formula & symmetry & functional & result \\
\hline
Be$_{2}$NiO$_{3}$ & Immm, orthorhombic & ML-r2SCAN meta-GGA & magnon bandwidth 62 meV \\
Mg$_{15}$AuCu$_{3}$In$_{5}$ & P4mm, tetragonal & ML-r2SCAN meta-GGA & cohesive energy 2.33 eV/atom \\